Machine-learning estimates (not simulated directly)

crystal, space group, theory, remark, result
CsAs(NH3), C2/c, ML-r2SCAN meta-GGA, -, modulus of elasticity in shear 5.9 GPa
amorphous W63H21N16 at 2.455 g/cm³, -, ML-r2SCAN+rVV10, a learned potential made the glass, Young's modulus of elasticity 281 GPa